These calculated values have been blurred a little, so none is exact

compound & space group & case & functional & remark & result \\
\hline
4H-silicon carbide & - & F–N complex (FC–NC) & approximate DFT-HSE06 & F_C–N_C(+4) may not be converged & (4+/2+) defect level above the top of the valence band 0.57 eV \\
silicon & - & Au–Ge complex (AuSi–GeSi) & approximate DFT-HSE06 & - & E_b (Au_Si (q = +1) + Ge_Si (q = 0) → (Au_Si–Ge_Si) (q = +1), energy cost of separating the pair) -0.16 eV \\
AlN & P63mc & C migration by the vacancy mechanism, wurtzite, on N's site, paired with a vacancy of N, charge 0 & approximate DFT-r2SCAN & - & 2D migration barrier in the (0 0 1) plane 4.83 eV \\
indium phosphide & - & C–Zn complex (CP–ZnIn) & approximate DFT-HSE06 & C_P–Zn_In(+2) can rearrange into a lower defect; the host may rearrange around C_P–Zn_In(+2) & E_b (C_P (q = -1) + Zn_In (q = -1) + 4 h⁺ → (C_P–Zn_In) (q = +2), energy cost of separating the pair) -0.1 eV \\
tetragonal tin monoxide & - & Ge hopping between interstitial positions, neutral charge state & approximate DFT-HSE06 & - & 2D migration barrier in the (0 0 1) plane 0.79 eV \\
C & Fd-3m & As migration by the interstitial mechanism, diamond-cubic, charge -1 & approximate DFT-r2SCAN & The program warned of excitonic_instability at the lowest form or on the highest hop, so an electronic state may not be the lowest; At the highest saddle the closed shell isn't the lowest electronic state; If the spin changes on the way, to 2 unpaired electrons, the barrier in r2SCAN could be as low as 7.31 eV; If the spin changes on the way, to 2 unpaired electrons, the barrier in HSE06 could be as low as 7.57 eV & E_mig for 3D diffusion 8.22 eV \\
ZrSiO4 & I41/amd & La on Zr's site next to N on O's site & approximate DFT-HSE06 & La_Zr–N_O(+5) may not be converged; La_Zr–N_O(+4) may not be converged; the host may rearrange around La_Zr–N_O(+4); the host may rearrange around La_Zr–N_O(+5) & (5+/4+) defect level above the top of the valence band 0.6 eV \\
ferroelectric orthorhombic hafnium oxide & - & N–Si complex (NO–SiHf) & approximate DFT-HSE06 & - & E_b (E_F at midgap, energy cost of separating the pair) -0.28 eV \\